Estimates for ideal, clean interfaces

* R3̄ BaSnF₆(011̄2) covered by Immm Nb₃B₄(101): ML-r²SCAN+rVV10 (remark: this method failed a lab check: work of separation) ideal work of separation 1.89 J/m²
* Imma Zn₂SnO₄(001) [spinel (100)] covered by I4/mmm PbF₄(001): ML-r²SCAN+rVV10 ideal work of separation 0.96 J/m²
* I4/mmm Li2CN2(101) on C2/c Ta2O5(100): ML-r²SCAN+rVV10 ideal work of separation 0.96 J/m²
* F4̄3m TmNiSb(100) covered by Fm3̄m Co₂FeSi(100): ML-r²SCAN+rVV10 (remark: this method failed a lab check: work of separation) ideal work of separation 3.22 J/m²
* CuPd(110) on LaGaO3(120) (orthorhombic perovskite structure): ML-r²SCAN+rVV10 (remark: this method failed a lab check: a work of adhesion's change between two substrates) ideal work of separation 1.37 J/m²
* R3̄m Ba₃V₂O₈(0001) covered by P4/nmm PbBrF(001): ML-r²SCAN+rVV10 ideal work of separation 0.25 J/m²
* Pnna GeAsSe(001) covered by Fm3̄m Cs₂SnCl₆(100): ML-r²SCAN+rVV10 ideal work of separation 0.17 J/m²
* P4/mbm Mo₃B₂(201) covered by Pm3̄m NbO(110): ML-r²SCAN+rVV10 ideal work of separation 3.28 J/m²
* P42/mnm RuO2(100) on I4/mmm TiAl3(112): ML-r²SCAN+rVV10 ideal work of separation 4.43 J/m²
* Fd3̄m ZnCr₂O₄(111) covered by P6₃/mmc ScAl₃C₃(0001): ML-r²SCAN+rVV10 ideal work of separation 2.16 J/m²
* P4/mmm PdHg(110) on R-3m Ba3As2O8(0001): ML-r²SCAN+rVV10 (remark: this method failed a lab check: work of separation) ideal work of separation 0.4 J/m²
* P63mc GaN(10-10) on P63/mmc Na3Sb(0001): ML-r²SCAN+rVV10 ideal work of separation 0.93 J/m²
* R3̄m Sr₃P₂O₈(0001) covered by P3₂21 SiO₂(101̄0): ML-r²SCAN+rVV10 ideal work of separation 1.75 J/m²
* P6₃/mmc Ti(0001) covered by I4/mcm Nb₅Si₃(110): ML-r²SCAN+rVV10 ideal work of separation 4.88 J/m²
* P6₃/mmc BaAgSb(112̄0) covered by I4/mmm La₂BiO₂(103): ML-r²SCAN+rVV10 (remark: this method failed a lab check: work of separation) ideal work of separation 0.77 J/m²
* Cmm2 V2MoO8(010) on Fm-3m AgBr(111): ML-r²SCAN+rVV10 ideal work of separation 0.64 J/m²
* Fm3̄m Rh(111) covered by Cmcm ScGe(111): ML-r²SCAN+rVV10 ideal work of separation 3.82 J/m²
* I-42d CuGaS2(110) on F-43m HoNiSb(110): ML-r²SCAN+rVV10 ideal work of separation 1.35 J/m²
* Pm3̄m CuAu₃(110) covered by Im3̄m Nb(100): ML-r²SCAN+rVV10 ideal work of separation 4.2 J/m²
* Mo(110)/SrVO₃(110) (cubic perovskite type) stack: ML-r²SCAN+rVV10 (remark: this method has passed no lab check, and failed one on pairs that react) ideal work of separation 2.33 J/m²
* Pm-3m YPd3(100) on Fm-3m ZrC(100): ML-r²SCAN+rVV10 ideal work of separation 2.8 J/m²
* K(110) on TaSi2(0001) (C40 structure): ML-r²SCAN+rVV10 (remark: this method has passed no lab check, and failed one on pairs that react) ideal work of separation 0.97 J/m²
* I4₁/a CaMoO₄(001) covered by I4/mmm Y₂BiO₂(101): ML-r²SCAN+rVV10 (remark: this method failed a lab check: work of separation) ideal work of separation 1.08 J/m²
* R3̄m SrNiF₆(112̄0) covered by Fm3̄m LiI(100): ML-r²SCAN+rVV10 ideal work of separation 0.73 J/m²